Nb2NiIn (P4/mmm) / ML-DFT-r2SCAN / N(E_F) 0.76 per eV per atom